Neural-network predictions for possibly hypothetical materials (not calculations):

Task: estimate the ML-DFT-HSE06 result for the Li(i) defect in zinc metatitanate [R3c, rhombohedral] (remark: further charges may be stable).
Answer: (+1/0) donor level above the valence band 3.87 eV

Task: estimate the ML-r²SCAN+rVV10 result for amorphous Al66Hf21W13 oxide (remark: a learned potential made the glass).
Answer: volumetric mass density 5.40 g cm⁻³

Task: estimate the ML-r²SCAN+rVV10 with HSE06 band edges result for Si(100) (Fd-3m) on top of Si(100) (Fd-3m), fit 2.
Answer: valence-band offset (film minus the substrate) 0.02 eV

Task: estimate the ML model of the study of adsorption in HSE06+D4 (starting from r²SCAN+rVV10's structures) result for the alpha-niobium subcarbide (011) surface [Pnma, orthorhombic].
Answer: E_ads(O) from HSE06+D4 -2.82 eV

Task: estimate the ML-DFT-r2SCAN result for CsMnScCl6 [P312].
Answer: formation energy per atom -2.19 eV/atom

Q: What does ML-DFT-r2SCAN give for V7InSbPt9 [R3, rhombohedral]?
A: The estimated VBM–CBM gap is 0.00 eV.

Task: estimate the ML-r²SCAN+rVV10 result for amorphous Si81B19 oxide (remark: a learned potential made the glass).
Answer: Young modulus 54 GPa

Task: estimate the ML-r²SCAN+rVV10 result for a TiC(100) contact to ML GaTe.
Answer: W_ad (unrelaxed) 0.36 J/m²

Task: estimate the ML-r²SCAN+rVV10 result for the neutral V(In) defect in NaCl-type indium(II) telluride (indium chemical potential at its upper limit).
Answer: defect formation enthalpy ΔH_f 0.22 eV

Task: estimate the ML-r²SCAN+rVV10 result for a-Zr0.49Al0.42La0.09O1.75 (remark: a learned potential made the glass).
Answer: Young modulus 134 GPa

Task: estimate the ML-DFT-r2SCAN result for a-HfO2 with a largely disordered LaSr overlayer (remark: a learned potential made the glass).
Answer: W_sep (unrelaxed) 3.20 J/m²

Q: What does ML-r²SCAN+rVV10 with HSE06 band edges give for the rock salt-structured KBr(110)/Fe(110) interface?
A: The n-type Schottky barrier height is 1.80 eV.